Estimated by a model fitted to DFT

| formula | system | functional | neutral complex dissociation energy [eV] |
|---|---|---|---|
| zinc-blende BAs | chlorine at an arsenic site next to a silicon atom occupying a boron site | estimated HSE06 | 0.92 |